Output of a DFT surrogate for real and hypothetical materials (not first-principles results).

| Formula | Space group | Functional | Remark | Result |
|---|---|---|---|---|
| Ba(BF₄)₂ (barium tetrafluoroborate) | P-4n2 | ML-DFT-r2SCAN | - | high-frequency dielectric constant ε∞ (r2SCAN) 1.9 |
| film of Mo₃Ga on amorphous SiO₂ | - | ML-DFT-r2SCAN | a learned potential made the glass | work of adhesion Wad for rigid separation 0.6 J m⁻² |